Properties predicted by machine learning for possibly hypothetical materials (not calculations)

Fm-3m CaF2(111) on R-3c Al2O3(01-12) / ML-r2SCAN+rVV10 / interface dipole -0.98 eV
Fm-3m RbBr(110) on Fm-3m RbI(110) / ML-r2SCAN+rVV10 / interface dipole -0.18 eV
rhombohedral lanthanum aluminate (101̄4) deposited on trigonal GST(0001) / ML-r2SCAN+rVV10 / interface dipole 0.06 eV
Pm-3m HoHg(110) on P63/mmc MoSe2(0001) / ML-r2SCAN+rVV10 / interface dipole -0.72 eV
hexagonal magnesium(101̄1) deposited on silicon carbide (100) [F4̄3m] / ML-r2SCAN+rVV10 / interface dipole -2.13 eV
Pnma CaTiO3(100) on Pnma Sb2Se3(100) / ML-r2SCAN+rVV10 / interface dipole -0.02 eV
hexagonal molybdenum disulfide (0001) deposited on cubic indium phosphide (100) / ML-r2SCAN+rVV10 / interface dipole -0.08 eV
tetragonal strontium hydride bromide (001) deposited on tetragonal Sr₃Ti₂O₇(001) / ML-r2SCAN+rVV10 / interface dipole 0.08 eV
indium monoselenide (0001) [P6̄m2] deposited on hexagonal zinc oxide (101̄0) / ML-r2SCAN+rVV10 / interface dipole -0.49 eV
cubic zirconium dodecaboride (110) deposited on triclinic In₄Sn₃O₁₂(011̄) / ML-r2SCAN+rVV10 / interface dipole 0.13 eV
Pm-3m TbMg(110) on F-43m AlAs(110) / ML-r2SCAN+rVV10 / interface dipole -0.70 eV
rhombohedral Ge₄As₂Te₇(0001) deposited on orthorhombic tantalum(V) nitride (001) / ML-r2SCAN+rVV10 / interface dipole -0.29 eV
Fm-3m YB12(110) on P-421m BaSe3(100) / ML-r2SCAN+rVV10 / interface dipole -0.23 eV
P-4m2 AlInAs2(001) [zincblende (100)] on Ibam SiS2(010) / ML-r2SCAN+rVV10 / interface dipole 0.65 eV
P6/mmm TaB2(0001) on F-43m TbMnSb(110) / ML-r2SCAN+rVV10 / interface dipole 1.82 eV
hexagonal beryllium oxide (101̄0) deposited on hexagonal silver cobalt oxide (0001) / ML-r2SCAN+rVV10 / interface dipole -0.93 eV
tetragonal bismuth oxychloride (001) deposited on cubic zinc ferrite (100) / ML-r2SCAN+rVV10 / interface dipole -0.47 eV
cubic Ti₃AlC(100) deposited on trigonal strontium metaantimonate (101̄1) / ML-r2SCAN+rVV10 / interface dipole -0.11 eV
orthorhombic indium(I) bromide (010) deposited on tetragonal Ca₄P₂O(001) / ML-r2SCAN+rVV10 / interface dipole 0.68 eV
orthorhombic gadolinium scandate (001) deposited on orthorhombic Sr₃As₄(010) / ML-r2SCAN+rVV10 / interface dipole 0.11 eV
I4/mmm In(101) on P63/mmc LaSeF(0001) / ML-r2SCAN+rVV10 / interface dipole 0.20 eV
orthorhombic yttrium monosilicide (010) deposited on lanthanum oxyorthosilicate (111̄) [C2/c] / ML-r2SCAN+rVV10 / interface dipole 0.99 eV
R-3m BaNiF6(10-10) on R3m GeTe(11-20) / ML-r2SCAN+rVV10 / interface dipole 2.40 eV
hexagonal molybdenum disulfide (0001) deposited on rhombohedral sodium nitrate (0001) / ML-r2SCAN+rVV10 / interface dipole 0.18 eV